Machine-learning estimates, not calculations

compound, system, functional, diffusion barrier [eV]
diamond, interstitial Ga with charge 0, estimated HSE06, 3.09